tetragonal Na4Sn3PBrCl8 [#82] by ML-DFT (r2SCAN) (remark: without LO-TO splitting) → highest zone-center phonon frequency 331 cm-1
orthorhombic calcium gallium tin arsenide (CaGa25SnAs27) [#36] by ML-DFT (r2SCAN) (remark: without LO-TO splitting) → highest zone-center phonon frequency 282 cm-1
tetragonal thallium indium telluride (Tl2In4Te9) [#83] by ML-DFT (r2SCAN) (remark: without LO-TO splitting) → highest zone-center phonon frequency 188 cm-1
rhombohedral sodium protactinium oxide (NaPaO3) [#148] by ML-DFT (r2SCAN) (remark: without LO-TO splitting) → highest zone-center phonon frequency 667 cm-1
TiMnCoGe [F-43m] by ML-DFT (r2SCAN) (remark: without LO-TO splitting) → highest zone-center phonon frequency 295 cm-1
tetragonal thallium barium uranium sulfide (Tl3Ba2US6) [#119] by ML-r²SCAN+rVV10 (remark: without LO-TO splitting) → highest zone-center phonon frequency 314 cm-1
monoclinic cesium indium sulfide (CsIn3S5) [#14] by ML-r²SCAN+rVV10 (remark: without LO-TO splitting) → highest zone-center phonon frequency 368 cm-1
K3Dy(PO4)2 [P21/m] by ML-DFT (r2SCAN) (remark: without LO-TO splitting) → highest zone-center phonon frequency 1133 cm-1
CuBS2 [P21/c] by ML-r²SCAN+rVV10 (remark: without LO-TO splitting) → highest zone-center phonon frequency 861 cm-1
TaNi6Ga [P4/mmm] by ML-DFT (r2SCAN) (remark: without LO-TO splitting) → highest zone-center phonon frequency 306 cm-1
monoclinic calcium rhenium molybdenum oxide (Ca2ReMoO8) [#5] by ML-DFT (r2SCAN) (remark: without LO-TO splitting) → highest zone-center phonon frequency 908 cm-1
tetragonal Tc4Os2CN [#129] by ML-DFT (r2SCAN) (remark: without LO-TO splitting) → highest zone-center phonon frequency 637 cm-1
K11Bi5O12 [Cm] by ML-r²SCAN+rVV10 (remark: without LO-TO splitting) → highest zone-center phonon frequency 643 cm-1
monoclinic BiZn7O3F13 [#11] by ML-r²SCAN+rVV10 (remark: without LO-TO splitting) → highest zone-center phonon frequency 648 cm-1
monoclinic Ca2O2(MoO3) [#14] by ML-r²SCAN+U (remark: without LO-TO splitting) → highest zone-center phonon frequency 940 cm-1
C18H26N2Se2Sn [C2] by ML-r²SCAN+rVV10 (remark: without LO-TO splitting) → highest zone-center phonon frequency 3292 cm-1